At the ML-DFT (r2SCAN) level, BaCaZr2O6 (P4/mmm, #123) shows a formation energy from the elements of -3.52 eV/atom. According to ML-vdW-DF3-opt2, CaRhH (P4/nmm, #129) has a formation energy from the elements of -0.46 eV/atom. According to ML-DFT (r2SCAN), LaNiFeZn5 (P-62m) has a formation energy from the elements of -0.18 eV/atom. According to ML-DFT (r2SCAN), MgPtNbO6 (P42nm, #102) has a formation energy from the elements of -1.97 eV/atom.